Machine-learning estimates, not calculations

wurtzite AlN, Cr_i-Ni_i complex by ML-estimated HSE06 -> fixed-charge binding energy for Cr_i(+2) + Ni_i(+2) → Cr_i–Ni_i(+4) -1.58 eV
rutile SnO2, Ag at a Sn site paired with an extra, interstitial N atom by ML-HSE06 -> binding energy for E_F pinned at the valence band's top 1.19 eV
low quartz (SiO2), vacancy on the oxygen site paired with a sodium atom at an interstitial site by ML-HSE06 -> binding energy (positive if they attract) (Fermi level at the valence band's top) -1.63 eV
4H-SiC (P63mc), B on Si's site next to interstitial Cr by ML-estimated HSE06 (remark: shallow levels aren't counted) -> position of the +1/0 level above the VBM 1.75 eV